Surrogate-model predictions

## ScPt (110)/TiAlN2 (110) [rock salt (100)] stack
ML-estimated r2SCAN+rVV10 results
work of separation W_sep: 1.7 J m⁻²